Estimates from a network trained on simulations for possibly hypothetical materials.

Q: What does ML-r2SCAN+rVV10 give for amorphous 27.2In2O3-19.9Ga2O3-26.5ZnO-26.5SnO2 (mol%) (remark: a learned potential made the glass)?
A: The ρ is 6.26 g/cm^3.

Task: estimate the ML-r2SCAN+rVV10 with HSE06 band edges result for the LaScO3(100)/AlAs(110) heterojunction.
Answer: E_v(film) - E_v(substrate) -2.90 eV

Q: What does ML-r2SCAN+rVV10 give for monoclinic Ni2La3Ba in #12?
A: The Drude plasma energy ħΩ_p is 2.13 eV.

Q: What does ML-r2SCAN give for tetragonal AlTlF4 in #140?
A: The m_e* is 0.66 m_e.

Task: estimate the ML-r2SCAN result for Ba2CaPtSe4S in P63/mmc.
Answer: low-frequency dielectric constant 15.7

Q: What does ML-RPBE give for the (114) facet of tetragonal Pd3In5 in #140?
A: The work function Φ is 4.04 eV.

Task: estimate the ML-r2SCAN result for the (101) facet of monoclinic IrDy2Na3S6 in #12 (remark: 4f levels left out).
Answer: valence band maximum below the vacuum level 4.44 eV

Task: estimate the ML-r2SCAN result for IrTe2 on an AlAs(001) substrate.
Answer: interfacial energy 0.66 J m-2

Task: estimate the ML-r2SCAN+rVV10 with HSE06 band edges result for the Si3N4(10−10) (α-silicon nitride structure)–Mo(110) interface.
Answer: electron barrier height 3.63 eV

Task: estimate the ML-r2SCAN+U result for monoclinic TcBaO4Br in #12 (remark: without LO-TO splitting).
Answer: top zone-centre optical mode 976 cm^-1

Task: estimate the ML model of a dielectric-dependent hybrid + spin-orbit coupling result for the junction between β-AlGaO3 and β-(AlxGa1−x)2O3 (x = 0.375) grown on β-Al1.25Ga0.75O3(001) (remark: this method failed a lab check).
Answer: E_v(first layer) - E_v(second layer) -0.06 eV

Q: What does ML-r2SCAN+rVV10 with HSE06 band edges give for the MgAl2O4(001) (spinel structure)–Cr(110) interface?
A: The electron barrier height is 2.68 eV.

Q: What does ML-r2SCAN+rVV10 give for HfNi4As4 in R-3m?
A: The E_form is -0.40 eV atom⁻¹.

Task: estimate the ML-r2SCAN result for orthorhombic In4Rh2Re5 in #55.
Answer: predicted energy band gap 0.00 eV

Q: What does ML-HSE06 give for As on Ge's site in Cs2GeF6 in P-3m1 (remark: further charges may be stable)?
A: The charge-state transition level (+/0) referenced to the VBM is 5.59 eV.

Task: estimate the ML-DD-r2SCANH with spin-orbit coupling result for tetragonal TiSrO4 in #141.
Answer: predicted energy band gap 6.50 eV

Task: estimate the ML-r2SCAN+rVV10 result for C19H12Cl2N2O4 in P-1.
Answer: E_form -0.15 eV atom⁻¹

Task: estimate the ML-r2SCAN+rVV10 result for ZrMo2O8(20-1) with a GaP(100) overlayer (remark: this method failed a lab check).
Answer: work per unit area to separate the interface into two free surfaces 0.92 J m-2

Task: estimate the ML-r2SCAN+rVV10 result for the (102) facet of tetragonal Au2Os in #139.
Answer: work function Φ 5.21 eV

Q: What does ML-r2SCAN with HSE06's shift give for a-Si0.87Ba0.13O1.707N0.109 (remark: a learned potential made the glass; this method failed a lab check)?
A: The predicted E_g (Tauc) is 6.16 eV.

Task: estimate the ML-r2SCAN result for ScGe on an InAlAs2(001) substrate.
Answer: interfacial energy -0.16 J m-2

Q: What does ML-HSE06 give for rhombohedral Cr8ZnCu7O32 in #160?
A: The clamped-ion dielectric permittivity ε(∞) is 4.32.

Q: What does ML-r2SCAN with HSE06 band edges give for Sr_Y in triclinic Y2Sr2O5 in #2 (under the most favorable growth conditions for the defect) (remark: further charges may be stable)?
A: The defect formation enthalpy with the Fermi energy at midgap is -0.26 eV.

Task: estimate the ML-r2SCAN result for monoclinic Ni2CoLa4 in #12.
Answer: predicted energy band gap 0.00 eV

Task: estimate the ML-r2SCAN result for Mg4Si10O23F2 in P1.
Answer: clamped-ion dielectric permittivity ε(∞) 2.18

Task: estimate the ML-r2SCAN+rVV10 result for a-Si0.52Al0.39Ca0.09O1.378N0.224 (remark: a learned potential made the glass).
Answer: formation energy -2.80 eV atom⁻¹

Task: estimate the ML-r2SCAN on a learned potential's paths result for Cu_i migration in hexagonal NiCu3 in #194 (path: the easiest).
Answer: migration barrier 0.13 eV

Task: estimate the ML-r2SCAN result for a neutral Tm vacancy in Tm2Si2O7 in C2/c (Tm-rich).
Answer: formation energy E_f 15.79 eV

Q: What does ML-LDA give for trigonal Ti3Sc6C8 in #162?
A: The E_form is -0.60 eV atom⁻¹.

Q: What does ML-r2SCAN+D3 give for a-Ga13Se87 (remark: a learned potential made the glass)?
A: The formation energy is -0.10 eV atom⁻¹.

Q: What does ML-HSE06 give for N on Se's site in SnSe in Pnma (remark: further charges may be stable)?
A: The charge-state transition level (0/−) referenced to the VBM is 0.01 eV.

Q: What does ML-r2SCAN give for trigonal Sc6CoCu5O13 in #156?
A: The bulk modulus is 152 GPa.